Machine-learning estimates for possibly hypothetical materials (not first-principles results):

BiGaO3/AgSbO3 heterostructure, pseudomorphic on LSAT(001); an ML model of a dielectric-dependent hybrid + SOC (remark: this method failed a lab check); electron barrier from the first layer into the second -2.45 eV